tetragonal Cs4HfTe4 in I-42m, No. 121 / ML-r²SCAN+rVV10 / formation energy -1.24 eV per atom
tetragonal ZnSnP2(110)/cubic LaAlO3(110) interface / ML-r²SCAN+rVV10 with HSE06 band edges / valence offset (film less substrate) 3.21 eV
tetragonal Ag3CoCl2F6 in I4cm, No. 108 / ML-hybrid DFT (HSE06) / estimated band gap 0.00 eV
orthorhombic NiGe(001)/rhombohedral RbLuSe2(0001) interface / ML-r²SCAN+rVV10 with HSE06 band edges (remark: this method failed a lab check) / electron barrier 2.65 eV
bilayer CdSn2O2Cl2 / ML-r²SCAN+rVV10 (remark: this method failed a lab check) / work of separation 0.337 J/m²
cubic AgPd5S8 in F-43m, No. 216 / ML-DFT (r2SCAN) / plasma frequency 2.31 eV
triclinic CuTiO2(TeO3) in P-1, No. 2 / ML-r²SCAN+rVV10 / formation energy -1.84 eV per atom
SrCaAl2Ge2N6 in P1 / ML-DFT (r2SCAN) / electronic permittivity 4.78
monoclinic Y12Mg14Mn6Ag(10-1) in P2/m, No. 10 / ML-DFT (r2SCAN) / work function 3.26 eV
amorphous Ti65Bi25Ge10 oxide / ML-r²SCAN+rVV10 (remark: a learned potential made the glass) / density 5.43 g/cm³
orthorhombic KLiCe2S4 in Cmcm, No. 63, temperature: 300 K / ML-r²SCAN+rVV10 / isotopically pure lattice thermal conductivity 2.67 W/(m K)
orthorhombic BaCu4Ag(131) in Cmmm, No. 65 / an ML model of the study of adsorption in HSE06+D4 (starting from r²SCAN+rVV10's structures) / adsorption energy of S by HSE06+D4 -2.36 eV